ML-r2SCAN+rVV10 with HSE06 band edges gives Rh (111)/InTaO<sub>4</sub> (010) (wolframite type) an n-type SBH of 2.04 eV.
ML-r2SCAN+rVV10 predicts that TbCa2Sb2 (P-3m1) has a ΔH<sub>f</sub> of -1.11 eV atom⁻¹.
ML-r2SCAN predicts that Ni<sub>2</sub>Co<sub>3</sub>Fe<sub>3</sub>Cr<sub>3</sub>O<sub>14</sub> (100) (Imma, No. 74) has an IP of 4.62 eV.
ML-r2SCAN predicts that tetragonal BaCaZr2O6 (I4mm) (remark: without LO-TO splitting) has a highest-frequency Γ mode without LO–TO splitting of 787 cm^-1.
ML-r2SCAN+rVV10 predicts that monolayer PdS<sub>2</sub> in contact with graphite has an unrelaxed W<sub>sep</sub> of 0.31 J/m^2.
ML-DD-RSH-CAM predicts that an oxygen vacancy (V<sub>O</sub>) in BeSeO<sub>4</sub> (beryllium selenate) (P3<sub>1</sub>21, No. 152) (remark: further charges may be stable) has a (+1/0) CTL above the VBM of 3.22 eV.
ML-r2SCAN predicts that crystalline Nb<sub>3</sub>HfC<sub>4</sub>/HfO<sub>2</sub>, with 2 O/nm² at the interface (remark: a learned potential made the glass; this method failed a lab check) has an effective gate work function φ<sub>m</sub>,eff of 5.03 eV.
ML-r2SCAN+U, with HSE06's ε∞ predicts that Bi<sub>8</sub>Co<sub>3</sub>FeNa<sub>4</sub>O<sub>24</sub> (P4, No. 75) has a static relative permittivity of 21.2.
ML-HSE06 predicts that SrNa6F8 (R-3) has an electronic part of the relative permittivity (ε<sub>el</sub>) of 1.87.
ML-r2SCAN+rVV10 gives amorphous W92Nb8 oxide (remark: a learned potential made the glass) an E of 39.8 GPa.
ML-r2SCAN with HSE06 band edges predicts that Pd on O's site in Pd2Al2O7 (C2/m) (remark: further charges may be stable) has a (+1/0) CTL above the VBM of 1.60 eV.
ML-r2SCAN predicts that CdLi<sub>2</sub>Ge (02-21) (P-3m1, No. 164) has a surface energy per unit area of 0.61 J/m^2.
ML-r2SCAN+U+rVV10 predicts that Ba2CaCuNi2F14 (C2/c) (remark: without LO-TO splitting) has a highest-frequency Γ mode without LO–TO splitting of 596 cm^-1.
ML-r2SCAN+rVV10 with HSE06 band edges gives neodymium incorporated on the potassium sublattice (Nd<sub>K</sub>) in K<sub>2</sub>Te (potassium telluride) (Fm-3m, No. 225) (growth conditions most conducive to defect formation) (remark: further charges may be stable) a defect formation enthalpy with the Fermi energy at midgap of -0.23 eV.
ML-r2SCAN predicts that RhCuLiO<sub>3</sub> (010) (Ibca, No. 73) has a surface energy per unit area of 1.25 J/m^2.
ML-r2SCAN+rVV10 with HSE06 band edges gives P6/mmm YSi2(10-10) on P-3c1 Mg4Ta2O9(0001) (remark: this method failed a lab check) an n-type SBH of 2.92 eV.
ML-r2SCAN+U and HSE06 predicts that Co<sub>6</sub>OF<sub>11</sub> (P1, No. 1) has an electronic part of the relative permittivity (ε<sub>el</sub>) of 2.73.
ML-r2SCAN predicts that a-Si<sub>7</sub>B<sub>13</sub>P<sub>80</sub> (at.%) (remark: a learned potential made the glass) has a dens. of 3.19 g/cm3.
ML-r2SCAN+rVV10 gives GaBeCs<sub>21</sub>Te<sub>7</sub>As<sub>4</sub> (C2/c, No. 15) a Tr(κ<sub>L</sub>)/3 of the isotopically pure material at 300 K (BTE, r2SCAN functional) of 0.277 W/(m K).
ML-HSE06 + SOC gives the Si/Si<sub>0.03125</sub>Ge<sub>0.84375</sub>Sn<sub>0.125</sub> interface, coherently strained to (110)-oriented Ge (remark: this method failed a lab check) a ΔE<sub>v</sub> (first layer relative to the second layer) of -0.83 eV.
ML-r2SCAN predicts that La3Bi2Se (P-3m1) has a compression modulus of 57 GPa.
ML-r2SCAN predicts that a-In<sub>18</sub>Ge<sub>40</sub>Te<sub>37</sub>S<sub>5</sub> (at.%) (remark: a learned potential made the glass) has a static k value of 30.2.
ML-r2SCAN with HSE06 band edges gives yttrium incorporated on the molybdenum sublattice (Y<sub>Mo</sub>) in MoCa<sub>3</sub>O<sub>6</sub> (P1, No. 1) (growth conditions most conducive to defect formation) (remark: further charges may be stable) a defect formation enthalpy with the Fermi energy at midgap of 3.23 eV.
an ML model of a dielectric-dependent hybrid + SOC gives the β-AlGa<sub>0.5</sub>In<sub>0.5</sub>O<sub>3</sub>/β-Al<sub>0.5</sub>In<sub>0.25</sub>Ga<sub>1.25</sub>O<sub>3</sub> interface, coherently strained to (001)-oriented β-Ga<sub>2</sub>O<sub>3</sub> (remark: this method failed a lab check) a ΔE<sub>c</sub> (second layer relative to the first layer) of 0.07 eV.